Calculated results with some random noise added

{"formula": "Hf0.5Zr0.5O2 in hafnia's polar orthorhombic form, with Hf and Zr in alternate (001) planes", "case": "1NN complex of an extra O atom between lattice sites with the W-on-Hf substitution", "xc": "approximate HSE06", "remark": "W_Hf–O_i(-6) may not be converged; some electrons of W_Hf–O_i(-6) may be the host's own; some electrons of W_Hf(-4) may be the host's own", "energy released by the reaction W_Hf(-4) + O_i(-2) → W_Hf–O_i(-6) [eV]": 0.35}
{"formula": "2H-MoS2", "sg": "P63/mmc", "case": "Re_Mo-Se_S pair", "xc": "approximate HSE06", "remark": "the donor level of Re_Mo is probably too deep", "complex binding energy, Re_Mo(+1) + Se_S(0) → Re_Mo–Se_S(+1) [eV]": -0.27}
{"formula": "alpha-quartz SiO2", "case": "S on O's site next to interstitial F", "xc": "approximate HSE06", "remark": "F_i can rearrange into a lower defect", "equilibrium binding energy at the conduction band's bottom [eV]": 0.72}
{"formula": "monoclinic HfO2", "case": "1NN complex of Al occupying one Hf site with substitutional Mg on the Hf site", "xc": "approximate HSE06", "remark": "the host may rearrange around Al_Hf–Mg_Hf(0); the host may rearrange around Al_Hf–Mg_Hf(-1)", "ε(0/-1) above the valence band maximum [eV]": 0.74}
{"formula": "wurtzite GaN", "case": "Ca substituting for Ga paired with an extra, interstitial F atom", "xc": "approximate HSE06", "remark": "Ca_Ga–F_i(0) can rearrange into a lower defect; Ca_Ga–F_i can rearrange into a lower defect; F_i can rearrange into a lower defect", "energy lowering upon pairing, Ca_Ga(-1) + F_i(+1) → Ca_Ga–F_i(0) [eV]": 1.17}
{"formula": "m-ZrO2", "case": "Sc substituting for Zr paired with Si substituting for Zr", "xc": "approximate HSE06", "remark": "the host may rearrange around Sc_Zr–Si_Zr(+1)", "energy released by the reaction Sc_Zr(0) + Si_Zr(+1) → Sc_Zr–Si_Zr(+1) [eV]": 0.13}
{"formula": "4H-SiC", "case": "P_C-S_C pair", "xc": "approximate HSE06", "binding energy of the pair in charge state +3 [eV]": -1.05}
{"formula": "Al2O3", "sg": "C2/m", "case": "Cu migration by the interstitial mechanism, θ-phase, charge +1", "xc": "approximate r2SCAN", "migration energy (along [0 1 0]) [eV]": 0.13}
{"formula": "wurtzite AlN", "sg": "P63mc", "case": "vacant Al site next to Zn occupying one Al site", "xc": "approximate HSE06", "remark": "Zn_Al–v_Al(-4) may not be converged; Zn_Al–v_Al can rearrange into a lower defect; v_Al can rearrange into a lower defect", "binding energy (attraction positive) for Zn_Al(-1) + v_Al(-3) → Zn_Al–v_Al(-4) [eV]": -1.39}
{"formula": "crystalline InGaZnO4, with Ga and Zn ordered in rows", "case": "vacancy of O next to interstitial H", "xc": "approximate HSE06", "remark": "v_O–H_i(+3) may not be converged", "ε(+3/+1) above the valence band maximum [eV]": 1.93}
{"formula": "zinc-blende SiGe", "sg": "F-43m", "case": "C_Si-P_Si pair, an ordered alloy", "xc": "approximate HSE06", "remark": "C_Si–P_Si(+1) can rearrange into a lower defect; C_Si–P_Si(0) can rearrange into a lower defect; at or just beyond a band edge in HSE06", "ε(+1/0) above the valence band maximum [eV]": 1.02}
{"formula": "silicon", "case": "1NN complex of C occupying one Si site with the Zn_Si substitutional defect", "xc": "approximate HSE06", "binding energy of the complex formed via C_Si(0) + Zn_Si(-2) → C_Si–Zn_Si(-2) [eV]": 0.22}
{"formula": "bixbyite In2O3", "case": "Al at a site normally held by In with Zn occupying one In site as its nearest neighbour", "xc": "approximate HSE06", "ε(0/-1) − E_V [eV]": 1}
{"formula": "h-BN", "sg": "P63/mmc", "case": "nearest-neighbor pair of O in place of one N atom and Mg substituting for B", "xc": "approximate HSE06", "binding energy for all-neutral constituents [eV]": 5.88}
{"formula": "cubic Y2O3", "case": "Si on Y's site next to Si on Y's site", "xc": "approximate HSE06", "remark": "the host may rearrange around Si_Y–Si_Y(0); the host may rearrange around Si_Y–Si_Y(-2)", "thermodynamic charge transition level (0/-2) from the valence band [eV]": 4.8}